Surrogate-model predictions

At the ML-r2SCAN level, interstitial Ru [0] in 3C-SiC shows a diffusion barrier of 2.28 eV.